Estimated by a model fitted to DFT

Compound; Symmetry; Case; Functional; Binding energy in the neutral charge state [eV]
α-quartz SiO2; P3221; complex of a Mg_Si substitution and niobium at a silicon site; ML-predicted HSE06; 4.24